* P63/mmc Ti(10-10) on P63/mmc InGaO3(10-10): ML-r²SCAN+rVV10 shortest interatomic distance across the interface 1.90 angstrom
* cubic ZnS(110) grown on KH(100), coincidence cell 3: ML-r²SCAN+rVV10 shortest interatomic distance across the interface 1.68 angstrom
* La2Si2O7(001) grown on Y3Ge5(010): ML-r²SCAN+rVV10 shortest interatomic distance across the interface 2.16 angstrom
* I4/mmm TiAl3(112) on P3121 GeO2(10-11): ML-r²SCAN+rVV10 shortest interatomic distance across the interface 1.84 angstrom
* P63/mmc CuScO2(10-10) on I41/amd CaCrO4(100): ML-r²SCAN+rVV10 shortest interatomic distance across the interface 2.14 angstrom
* Cs2TeCl6(111) grown on TlF(001): ML-r²SCAN+rVV10 shortest interatomic distance across the interface 3.29 angstrom
* I4/mmm ZrH2(101) on Pna21 MgSiN2(100): ML-r²SCAN+rVV10 shortest interatomic distance across the interface 1.78 angstrom
* I4/mcm Ta2Ni(101) on F-43m GaSb(110): ML-r²SCAN+rVV10 shortest interatomic distance across the interface 2.42 angstrom
* MoP(0001) grown on LiCoO2(10-14), coincidence cell 2: ML-r²SCAN+rVV10 shortest interatomic distance across the interface 2.04 angstrom
* Pmmn Cu3Sn(100) on P63mc AlN(11-20): ML-r²SCAN+rVV10 shortest interatomic distance across the interface 2.06 angstrom
* V(110) grown on La2O2Se(0001): ML-r²SCAN+rVV10 shortest interatomic distance across the interface 1.97 angstrom
* Pmc21 InGaN2(110) [wurtzite (10-10)] on R-3m YOF(0001): ML-r²SCAN+rVV10 shortest interatomic distance across the interface 2.09 angstrom
* Zr(10-11) grown on TaBO4(110): ML-r²SCAN+rVV10 shortest interatomic distance across the interface 2.10 angstrom
* Pn-3m Cu2O(111) on Fm-3m LaS(100): ML-r²SCAN+rVV10 shortest interatomic distance across the interface 2.25 angstrom
* P6/mmm TaB2(0001) on F-43m NbFeSb(110), fit 2: ML-r²SCAN+rVV10 shortest interatomic distance across the interface 2.48 angstrom
* NiAl(110) grown on Bi2Te3(0001): ML-r²SCAN+rVV10 shortest interatomic distance across the interface 2.59 angstrom